These calculated values have been blurred a little, so none is exact

Q: What does approximate HSE06 give for substitutional Sc on the Hf sublattice paired with substitutional Ti on the Hf sublattice in Hf0.5Zr0.5O2 in hafnia's polar orthorhombic form, with Hf and Zr in alternate (001) planes?
A: The -1/-2 level, VBM-referenced is 4.12 eV.